Estimated by a model fitted to DFT

compound; method; remark; work of separation [J/m²]
Pnnm CaBr2(010) on Cmce KO(010); ML-r2SCAN+rVV10; -; 0.2
film of FeNi3(100) [Pm-3m] on Ni2Si(001) [Pnma]; ML-r2SCAN+rVV10; -; 4.75
film of FePt(001) [P4/mmm] on CaCN2(01-12) [R-3m]; ML-r2SCAN+rVV10; this method failed a lab check: work of separation; 1.21
film of TaIr3(100) [Pm-3m] on CrB(010) [Cmcm]; ML-r2SCAN+rVV10; -; 5.5
Cmcm CaAg(010) on C2/m HgCdO2(11-1); ML-r2SCAN+rVV10; this method failed a lab check: work of separation; 2.42
film of TiGe2(111) [Fddd] on Ni3S2(10-11) [R32]; ML-r2SCAN+rVV10; -; 1.34
Pm-3m NbRh3(100) on P4/nmm Bi2OS2(001); ML-r2SCAN+rVV10; this method failed a lab check: work of separation; 2.53
film of WB(001) [I41/amd] on Mg2SiO4(100) [Pnma]; ML-r2SCAN+rVV10; this method failed a lab check: work of separation; 0.96
Pt3Sn(111) bonded to HfC(001); ML-r2SCAN+rVV10; this method has passed no lab check, and failed one on pairs that react; 2.59
film of SrMoO4(001) [I41/a] on AgTcO4(001) [I41/a]; ML-r2SCAN+rVV10; -; 0.96
film of Ti2GaC(0001) [P63/mmc] on Sc5Ge3(10-10) [P63/mcm]; ML-r2SCAN+rVV10; -; 3.64
film of Pt2Si(101) [I4/mmm] on AgInS2(110) [I-42d]; ML-r2SCAN+rVV10; this method failed a lab check: work of separation; 1.39
film of FePt(101) [P4/mmm] on NaO(10-10) [P-62m]; ML-r2SCAN+rVV10; this method failed a lab check: work of separation; 1.56
film of TiSi2(001) [Fddd] on AgLaOS(102) [P4/nmm]; ML-r2SCAN+rVV10; this method failed a lab check: work of separation; 1.43
C2/c Pd5B2(100) on Fm-3m ScS(100); ML-r2SCAN+rVV10; -; 2.38
R-3m RbSmS2(10-14) on I-42d ZnSnSb2(110); ML-r2SCAN+rVV10; -; 0.47